## β-Al1.5In0.25Ga0.25O3/β-Al0.75Ga1.25O3 on β-Al1.25In0.25Ga0.5O3(−201)
an ML model of a dielectric-dependent hybrid with spin–orbit coupling results
remark: this method failed a lab check
conduction band step from β-Al1.5In0.25Ga0.25O3 to β-Al0.75Ga1.25O3: -0.42 eV

## interface of β-Ga1.75In0.25O3 with β-Ga0.75Al1.25O3, strained to β-Al0.75Ga1.25O3 (−201)
an ML model of a dielectric-dependent hybrid with spin–orbit coupling results
remark: this method failed a lab check
conduction band step from β-In0.25Ga1.75O3 to β-Al1.25Ga0.75O3: 1.17 eV

## interface of PbTiO3 with Ca0.5Pb0.5Sn0.5Ti0.5O3, strained to Ba0.5Pb0.5TiO3 (001)
an ML model of a dielectric-dependent hybrid with spin–orbit coupling results
remark: this method failed a lab check
conduction band step from PbTiO3 to Ca0.5Pb0.5Sn0.5Ti0.5O3: 1.04 eV

## KNbO3/PbZr0.75Ti0.25O3 on CaTiO3(001)
an ML model of a dielectric-dependent hybrid with spin–orbit coupling results
remark: this method failed a lab check
conduction band step from KNbO3 to PbZr0.75Ti0.25O3: 1.10 eV

## interface of BaGe0.5Ti0.5O3 with PbTi0.75Zr0.25O3, strained to LaScO3 (001)
an ML model of a dielectric-dependent hybrid with spin–orbit coupling results
remark: this method failed a lab check
conduction band step from BaTi0.5Ge0.5O3 to PbZr0.25Ti0.75O3: -0.71 eV

## interface of Pb0.5Ba0.5TiO3 with LaSc0.75Ga0.25O3, strained to KTa0.25Nb0.75O3 (001)
an ML model of a dielectric-dependent hybrid with spin–orbit coupling results
remark: this method failed a lab check
conduction band step from Ba0.5Pb0.5TiO3 to LaGa0.25Sc0.75O3: 3.01 eV

## interface of β-Al0.5In0.25Ga1.25O3 with β-AlGa0.5In0.5O3, strained to β-Ga2O3 (001)
an ML model of a dielectric-dependent hybrid with spin–orbit coupling results
remark: this method failed a lab check
conduction band step from β-Al0.5In0.25Ga1.25O3 to β-AlIn0.5Ga0.5O3: -0.06 eV

## interface of KNb0.25Ta0.75O3 with Ba0.5Pb0.5Sn0.5Ti0.5O3, strained to Ba0.5Pb0.5Sn0.5Ti0.5O3 (001)
an ML model of a dielectric-dependent hybrid with spin–orbit coupling results
remark: this method failed a lab check
conduction band step from KTa0.75Nb0.25O3 to Ba0.5Pb0.5Sn0.5Ti0.5O3: 0.95 eV

## interface of β-Al1.25In0.25Ga0.5O3 with β-AlGa0.5In0.5O3, strained to β-Al0.25In0.25Ga1.5O3 (−201)
an ML model of a dielectric-dependent hybrid with spin–orbit coupling results
remark: this method failed a lab check
conduction band step from β-Al1.25In0.25Ga0.5O3 to β-AlIn0.5Ga0.5O3: -0.39 eV

## interface of KTaO3 with AgSb0.75Ta0.25O3, strained to PrScO3 (001)
an ML model of a dielectric-dependent hybrid with spin–orbit coupling results
remark: this method failed a lab check
conduction band step from KTaO3 to AgTa0.25Sb0.75O3: -1.10 eV

## interface of YLuO3 with Pb0.5Ca0.5HfO3, strained to CaZr0.5Sn0.5O3 (001)
an ML model of a dielectric-dependent hybrid with spin–orbit coupling results
remark: this method failed a lab check
conduction band step from YLuO3 to Ca0.5Pb0.5HfO3: -1.53 eV

## PbZrO3/CaTiO3 on K0.5Na0.5NbO3(001)
an ML model of a dielectric-dependent hybrid with spin–orbit coupling results
remark: this method failed a lab check
conduction band step from PbZrO3 to CaTiO3: -0.19 eV

## interface of Sr0.5Pb0.5Zr0.5Sn0.5O3 with Sr0.5Pb0.5Sn0.25Ti0.75O3, strained to Sr0.5Pb0.5TiO3 (001)
an ML model of a dielectric-dependent hybrid with spin–orbit coupling results
remark: this method failed a lab check
conduction band step from Sr0.5Pb0.5Zr0.5Sn0.5O3 to Sr0.5Pb0.5Sn0.25Ti0.75O3: -1.31 eV

## β-Al1.5In0.5O3/β-Al0.75Ga1.25O3 on β-AlIn0.25Ga0.75O3(−201)
an ML model of a dielectric-dependent hybrid with spin–orbit coupling results
remark: this method failed a lab check
conduction band step from β-Al1.5In0.5O3 to β-Al0.75Ga1.25O3: -0.41 eV

## interface of Pb0.5Ba0.5TiO3 with KNbO3, strained to NaNbO3 (001)
an ML model of a dielectric-dependent hybrid with spin–orbit coupling results
remark: this method failed a lab check
conduction band step from Ba0.5Pb0.5TiO3 to KNbO3: -0.54 eV

## interface of Pb0.5Ba0.5HfO3 with Ca0.5Ba0.5SnO3, strained to La0.5Bi0.5In0.5Lu0.5O3 (001)
an ML model of a dielectric-dependent hybrid with spin–orbit coupling results
remark: this method failed a lab check
conduction band step from Ba0.5Pb0.5HfO3 to Ba0.5Ca0.5SnO3: -1.69 eV

## interface of Y0.5La0.5LuO3 with Pb0.5Ba0.5ZrO3, strained to BaHf0.25Ti0.75O3 (001)
an ML model of a dielectric-dependent hybrid with spin–orbit coupling results
remark: this method failed a lab check
conduction band step from La0.5Y0.5LuO3 to Ba0.5Pb0.5ZrO3: -2.30 eV

## interface of PbHfO3 with Ba0.5Ca0.5Zr0.25Hf0.75O3, strained to PbHfO3 (001)
an ML model of a dielectric-dependent hybrid with spin–orbit coupling results
remark: this method failed a lab check
conduction band step from PbHfO3 to Ba0.5Ca0.5Zr0.25Hf0.75O3: 1.23 eV

## LaAl0.25Sc0.75O3/BaTiO3 on SrTiO3(001)
an ML model of a dielectric-dependent hybrid with spin–orbit coupling results
remark: this method failed a lab check
conduction band step from LaAl0.25Sc0.75O3 to BaTiO3: -2.95 eV

## interface of β-Al0.5In0.25Ga1.25O3 with β-AlGa0.75In0.25O3, strained to β-Al0.5Ga1.5O3 (010)
an ML model of a dielectric-dependent hybrid with spin–orbit coupling results
remark: this method failed a lab check
conduction band step from β-Al0.5In0.25Ga1.25O3 to β-AlIn0.25Ga0.75O3: 0.41 eV

## interface of β-Ga1.5In0.5O3 with β-Ga1.5Al0.5O3, strained to β-Al1.5Ga0.5O3 (010)
an ML model of a dielectric-dependent hybrid with spin–orbit coupling results
remark: this method failed a lab check
conduction band step from β-In0.5Ga1.5O3 to β-Al0.5Ga1.5O3: 1.15 eV

## Ca0.5Pb0.5HfO3/KNbO3 on KTaO3(001)
an ML model of a dielectric-dependent hybrid with spin–orbit coupling results
remark: this method failed a lab check
conduction band step from Ca0.5Pb0.5HfO3 to KNbO3: -2.40 eV

## interface of KNb0.5Ta0.5O3 with AgNbO3, strained to Ba0.5Pb0.5Sn0.5Ti0.5O3 (001)
an ML model of a dielectric-dependent hybrid with spin–orbit coupling results
remark: this method failed a lab check
conduction band step from KTa0.5Nb0.5O3 to AgNbO3: -0.29 eV

## β-Al1.5In0.5O3/β-Ga2O3 on β-Al0.25Ga1.75O3(−201)
an ML model of a dielectric-dependent hybrid with spin–orbit coupling results
remark: this method failed a lab check
conduction band step from β-Al1.5In0.5O3 to β-Ga2O3: -0.98 eV

## interface of Ca0.5Sr0.5TiO3 with KTaO3, strained to K0.5Ag0.5TaO3 (001)
an ML model of a dielectric-dependent hybrid with spin–orbit coupling results
remark: this method failed a lab check
conduction band step from Sr0.5Ca0.5TiO3 to KTaO3: -0.12 eV

## Sr0.5Pb0.5TiO3/CaTiO3 on BaTiO3(001)
an ML model of a dielectric-dependent hybrid with spin–orbit coupling results
remark: this method failed a lab check
conduction band step from Sr0.5Pb0.5TiO3 to CaTiO3: 0.13 eV

## interface of NaSb0.75Ta0.25O3 with LaSc0.75Ga0.25O3, strained to K0.5Na0.5NbO3 (001)
an ML model of a dielectric-dependent hybrid with spin–orbit coupling results
remark: this method failed a lab check
conduction band step from NaTa0.25Sb0.75O3 to LaGa0.25Sc0.75O3: 3.09 eV

## interface of Bi0.5La0.5InO3 with LaLu0.75Al0.25O3, strained to KTaO3 (001)
an ML model of a dielectric-dependent hybrid with spin–orbit coupling results
remark: this method failed a lab check
conduction band step from La0.5Bi0.5InO3 to LaAl0.25Lu0.75O3: 2.05 eV

## interface of BiSc0.25Al0.75O3 with Sr0.5Ba0.5TiO3, strained to LaAlO3 (001)
an ML model of a dielectric-dependent hybrid with spin–orbit coupling results
remark: this method failed a lab check
conduction band step from BiAl0.75Sc0.25O3 to Ba0.5Sr0.5TiO3: -0.65 eV

## interface of LaScO3 with Sr0.5Pb0.5Hf0.75Ti0.25O3, strained to SrTiO3 (001)
an ML model of a dielectric-dependent hybrid with spin–orbit coupling results
remark: this method failed a lab check
conduction band step from LaScO3 to Sr0.5Pb0.5Hf0.75Ti0.25O3: -1.93 eV

## BaSnO3/KNb0.5Sb0.5O3 on LaGaO3(001)
an ML model of a dielectric-dependent hybrid with spin–orbit coupling results
remark: this method failed a lab check
conduction band step from BaSnO3 to KNb0.5Sb0.5O3: 1.15 eV

## interface of β-In0.5Al1.5O3 with β-Al0.75In0.5Ga0.75O3, strained to β-Al0.25In0.25Ga1.5O3 (001)
an ML model of a dielectric-dependent hybrid with spin–orbit coupling results
remark: this method failed a lab check
conduction band step from β-Al1.5In0.5O3 to β-Al0.75In0.5Ga0.75O3: -0.73 eV